Estimates from a network trained on simulations for materials that may not exist (not simulated directly):

ML-DFT-r2SCAN run on aluminum gallium cobalt boride Al2Ga6Co13B (Imm2, No. 44) finished: bulk modulus B_0 = 181 GPa
ML-DFT-r2SCAN run on Ga2B (I4/mmm), (112) surface finished: OH adsorption energy (r2SCAN) = -0.77 eV